Neural-network predictions for real and hypothetical materials:

## a-As44Sb20S36
ML-r2SCAN with HSE06's shift results
remark: a learned potential made the glass; this method failed a lab check
predicted Tauc-plot optical bandgap: 1.12 eV

## amorphous Sr45Hf30Fe25 oxide
ML-r2SCAN with HSE06's shift results
remark: a learned potential made the glass; this method failed a lab check
predicted Tauc-plot optical bandgap: 4.51 eV

## a-Sb37Te39Se24
ML-r2SCAN with HSE06's shift results
remark: a learned potential made the glass; this method failed a lab check
predicted Tauc-plot optical bandgap: 0.83 eV

## a-Ge7Se65Te28
ML-r2SCAN with HSE06's shift results
remark: a learned potential made the glass; this method failed a lab check
predicted Tauc-plot optical bandgap: 1.00 eV

## amorphous Hf45Ta34Si21 oxynitride with 18% N
ML-r2SCAN with HSE06's shift results
remark: a learned potential made the glass; this method failed a lab check
predicted Tauc-plot optical bandgap: 3.97 eV

## amorphous P45S55
ML-r2SCAN with HSE06's shift results
remark: a learned potential made the glass; this method failed a lab check
predicted Tauc-plot optical bandgap: 2.49 eV

## amorphous Lu42Ta33Hf25 oxide
ML-r2SCAN with HSE06's shift results
remark: a learned potential made the glass; this method failed a lab check
predicted Tauc-plot optical bandgap: 4.99 eV

## a-Al0.44Si0.38Ca0.18O0.974N0.417
ML-r2SCAN with HSE06's shift results
remark: a learned potential made the glass; this method failed a lab check
predicted Tauc-plot optical bandgap: 5.18 eV

## amorphous Ga5Se75Te20
ML-r2SCAN with HSE06's shift results
remark: a learned potential made the glass; this method failed a lab check
predicted Tauc-plot optical bandgap: 0.99 eV

## amorphous 52TiO2-25ZnO-23SiO2 (mol%)
ML-r2SCAN with HSE06's shift results
remark: a learned potential made the glass; this method failed a lab check
predicted Tauc-plot optical bandgap: 4.24 eV

## a-NbN1.667
ML-r2SCAN with HSE06's shift results
remark: a learned potential made the glass; this method failed a lab check
predicted Tauc-plot optical bandgap: 2.70 eV

## a-In29Te60Se11
ML-r2SCAN with HSE06's shift results
remark: a learned potential made the glass; this method failed a lab check
predicted Tauc-plot optical bandgap: 0.85 eV

## amorphous La53Al47 oxide
ML-r2SCAN with HSE06's shift results
remark: a learned potential made the glass; this method failed a lab check
predicted Tauc-plot optical bandgap: 5.58 eV

## a-Si20Ge14Te66
ML-r2SCAN with HSE06's shift results
remark: a learned potential made the glass; this method failed a lab check
predicted Tauc-plot optical bandgap: 0.82 eV

## a-Sb12In8Ga74Te6
ML-r2SCAN with HSE06's shift results
remark: a learned potential made the glass; this method failed a lab check
predicted Tauc-plot optical bandgap: 0.58 eV

## amorphous 57.5Al2O3-42.5BaO (mol%)
ML-r2SCAN with HSE06's shift results
remark: a learned potential made the glass; this method failed a lab check
predicted Tauc-plot optical bandgap: 5.44 eV

## amorphous 75.3WO3-21.6HfO2-3.1Al2O3 (mol%)
ML-r2SCAN with HSE06's shift results
remark: a learned potential made the glass; this method failed a lab check
predicted Tauc-plot optical bandgap: 4.15 eV

## amorphous Ta42Zr42Ti16 oxide
ML-r2SCAN with HSE06's shift results
remark: a learned potential made the glass; this method failed a lab check
predicted Tauc-plot optical bandgap: 4.48 eV

## a-Al0.8Zr0.2O1.244N0.237
ML-r2SCAN with HSE06's shift results
remark: a learned potential made the glass; this method failed a lab check
predicted Tauc-plot optical bandgap: 4.50 eV

## amorphous 60.9ZrO2-14.9Nb2O5-24.1MgO (mol%)
ML-r2SCAN with HSE06's shift results
remark: a learned potential made the glass; this method failed a lab check
predicted Tauc-plot optical bandgap: 4.50 eV

## a-Ge45Sb9S46
ML-r2SCAN with HSE06's shift results
remark: a learned potential made the glass; this method failed a lab check
predicted Tauc-plot optical bandgap: 0.77 eV

## a-Ga12As9Te55S24
ML-r2SCAN with HSE06's shift results
remark: a learned potential made the glass; this method failed a lab check
predicted Tauc-plot optical bandgap: 0.68 eV

## amorphous 71GeO2·16TiO2·10HfO2·3TeO2
ML-r2SCAN with HSE06's shift results
remark: a learned potential made the glass; this method failed a lab check
predicted Tauc-plot optical bandgap: 4.75 eV

## amorphous 61.5SiO2-35.9TiO2-2.6Lu2O3 (mol%)
ML-r2SCAN with HSE06's shift results
remark: a learned potential made the glass; this method failed a lab check
predicted Tauc-plot optical bandgap: 4.64 eV

## amorphous 27.2Al2O3-41.1CaO-26.5SiO2-5.3B2O3 (mol%)
ML-r2SCAN with HSE06's shift results
remark: a learned potential made the glass; this method failed a lab check
predicted Tauc-plot optical bandgap: 6.04 eV

## a-Sb31In9Te60
ML-r2SCAN with HSE06's shift results
remark: a learned potential made the glass; this method failed a lab check
predicted Tauc-plot optical bandgap: 0.71 eV

## amorphous Se78Zn22 oxide
ML-r2SCAN with HSE06's shift results
remark: a learned potential made the glass; this method failed a lab check
predicted Tauc-plot optical bandgap: 4.38 eV

## amorphous 27.9Al2O3-27.1Nb2O5-27.9MgO-17.1HfO2 (mol%)
ML-r2SCAN with HSE06's shift results
remark: a learned potential made the glass; this method failed a lab check
predicted Tauc-plot optical bandgap: 4.47 eV

## amorphous Ge53As14Se33
ML-r2SCAN with HSE06's shift results
remark: a learned potential made the glass; this method failed a lab check
predicted Tauc-plot optical bandgap: 0.57 eV

## amorphous 74.5Al2O3-18.2SiO2-7.3La2O3 (mol%)
ML-r2SCAN with HSE06's shift results
remark: a learned potential made the glass; this method failed a lab check
predicted Tauc-plot optical bandgap: 6.40 eV

## amorphous P8Ga2Se90
ML-r2SCAN with HSE06's shift results
remark: a learned potential made the glass; this method failed a lab check
predicted Tauc-plot optical bandgap: 1.46 eV

## amorphous 46.5HfO2-37.2ZrO2-14Nb2O5-2.3Y2O3 (mol%)
ML-r2SCAN with HSE06's shift results
remark: a learned potential made the glass; this method failed a lab check
predicted Tauc-plot optical bandgap: 4.43 eV